# Properties predicted by machine learning for possibly hypothetical materials (not calculations)

[ML-r2SCAN+rVV10 shifted to the HSE06 gap] TiAs2S6 (space group R3): refractive index at 589 nm (across c) = 3.69
[ML-DFT-r2SCAN] MnCr5(0 0 1) surface (space group P4/mmm): tensile surface stress averaged over directions = 0.99 N/m
[ML-DFT-r2SCAN] Mg2HfTi2 (space group I4/mmm): reflectance (dip in reflectance) = 56.1 %
[ML-r2SCAN+rVV10 shifted to the HSE06 gap] Cs2NaTlAs2 (space group Ibam): refractive index at 589 nm (along c) = 3.54
[ML-DFT-r2SCAN] La8GeIn2 (space group C2/m): interband ε2 (1 eV) = 43.5
[ML-DFT-r2SCAN] AlZrSc2C (space group P4/mmm): lowest plasmon = 4.5 eV
[ML-DFT-r2SCAN] Sc2NiSAu2Al2 (space group P-4m2): reflectance (dip in reflectance) = 38.9 %
[ML-DFT-HSE06] HfGaCuF7 (space group Cc): predicted band gap with spin-orbit coupling = 2.99 eV